BaBiMgF7 (P21/c), (001) surface, from the bulk band edges by ML-DFT-HSE06 → E_vac − E_VBM 7.8 eV
tetragonal Ag₃Se₂ (P-42₁m, tetragonal) by ML-DFT-r2SCAN → estimated energy band gap 0.0 eV
triclinic La₈Y₁₂Ti₆Te₉O₃₆ (P-1, triclinic) by ML-r²SCAN, averaged at 300 K, over all directions → average effective mass of holes 1.1 m_e
Nb4OsP (I422), (112) surface by ML-DFT-r2SCAN → surface energy 2.5 J m-2
Pd₃Pb on top of zinc oxide (10-10) by ML-r²SCAN with HSE06 band edges (remark: this method failed a lab check) → Φ_Bn 0.3 eV
ErSi on InP(001) by ML-DFT-r2SCAN → interfacial energy per unit area (γ_int) -0.4 J m-2
MnW on amorphous SiO2 by ML-DFT-r2SCAN (remark: a learned potential made the glass; this method failed a lab check) → effective work function 4.2 eV
orthorhombic Pd₆Au₅Ge (Immm, orthorhombic) by ML-DFT-r2SCAN → plasma frequency 5.0 eV